Surrogate-model predictions for possibly hypothetical materials (not first-principles results)

[ML-r²SCAN] chromium hafnium sulfide Cr2HfS4 (space group C2/m, No. 12): rms Fermi velocity ⟨v_F²⟩^(1/2) = 3.38 ×10⁵ m/s
[ML-r²SCAN] intermetallic BaAu2CoAl (space group P4/nmm, No. 129): rms Fermi velocity ⟨v_F²⟩^(1/2) = 4.02 ×10⁵ m/s
[ML-r²SCAN] Ca2GeAg2Al7 (space group P-31m, No. 162): rms Fermi velocity ⟨v_F²⟩^(1/2) = 7.07 ×10⁵ m/s
[ML-r²SCAN] Y2Ta4Ti3C3 (space group C2/c): rms Fermi velocity ⟨v_F²⟩^(1/2) = 1.85 ×10⁵ m/s
[ML-r2SCAN+rVV10] Cd7HgTe35S5 (space group P2/m, No. 10): rms Fermi velocity ⟨v_F²⟩^(1/2) = 4.47 ×10⁵ m/s
[ML-r²SCAN] intermetallic Y6Ir5Au (space group Cmmm, No. 65): rms Fermi velocity ⟨v_F²⟩^(1/2) = 6.15 ×10⁵ m/s
[ML-r²SCAN] intermetallic PdNb2Rh (space group P4_2/mmc, No. 131): rms Fermi velocity ⟨v_F²⟩^(1/2) = 4.51 ×10⁵ m/s
[ML-r²SCAN] intermetallic Pd5Pt (space group Cm, No. 8): rms Fermi velocity ⟨v_F²⟩^(1/2) = 3.56 ×10⁵ m/s
[ML-r²SCAN] Pr3Mg5In4AgPd3 (space group P4/mmm, No. 123): rms Fermi velocity ⟨v_F²⟩^(1/2) = 5.02 ×10⁵ m/s
[ML-r²SCAN] Nb6VAgPt5Au2 (space group P4/mmm, No. 123): rms Fermi velocity ⟨v_F²⟩^(1/2) = 4.23 ×10⁵ m/s
[ML-r2SCAN+rVV10] yttrium telluride Y2Te (space group I4/mmm, No. 139): rms Fermi velocity ⟨v_F²⟩^(1/2) = 3.78 ×10⁵ m/s
[ML-r²SCAN] intermetallic RuCuZn2 (space group Fm-3m, No. 225): rms Fermi velocity ⟨v_F²⟩^(1/2) = 6.20 ×10⁵ m/s